Machine-learning estimates, not calculations

compound & theory & remark & result \\
\hline
copper dialuminide (211) with a diyttrium carbide (10-14) overlayer & ML-predicted r2SCAN+rVV10 & - & ideal work of separation (W_sep) 2.51 J/m² \\
Hf5Ge3(0001) with a lead(111) overlayer & ML-predicted r2SCAN+rVV10 & - & ideal work of separation (W_sep) 2.07 J/m² \\
Fm-3m Au(110) on R-3m LaCuO2(01-12) & ML-predicted r2SCAN+rVV10 & this method failed a lab check: work of separation & ideal work of separation (W_sep) 1.08 J/m² \\
iron(110) with a Nb2Se(001) overlayer & ML-predicted r2SCAN+rVV10 & - & ideal work of separation (W_sep) 2.43 J/m² \\
Al-terminated titanium aluminum carbide 312 (0001) (312 MAX structure)/antimony(0001) interface & ML-predicted r2SCAN+rVV10 & this method has passed no lab check, and failed one on pairs that react & separation work 0.87 J/m² \\
Nb3Te(100) with a MnPd(101) overlayer & ML-predicted r2SCAN+rVV10 & - & ideal work of separation (W_sep) 3.44 J/m² \\
Fm-3m NiSi2(110) on P42/mnm TiO2(110) & ML-predicted r2SCAN+rVV10 & this method failed a lab check: work of separation & ideal work of separation (W_sep) 0.77 J/m² \\
copper(111) with an YAg(110) overlayer & ML-predicted r2SCAN+rVV10 & - & ideal work of separation (W_sep) 2.76 J/m² \\
tantalum nitride (001) (rock salt structure)/scandium(0001) interface & ML-predicted r2SCAN+rVV10 & this method has passed no lab check, and failed one on pairs that react & separation work 3.17 J/m² \\
barium tungstate (001) with a Ti3AlC(100) overlayer & ML-predicted r2SCAN+rVV10 & this method failed a lab check: work of separation & ideal work of separation (W_sep) 1.41 J/m² \\
I41/a BaWO4(001) on Im-3 IrP3(100) & ML-predicted r2SCAN+rVV10 & - & ideal work of separation (W_sep) 0.52 J/m² \\
P4/mbm V3B2(110) on I41/amd YSi2(001) & ML-predicted r2SCAN+rVV10 & - & ideal work of separation (W_sep) 3.83 J/m² \\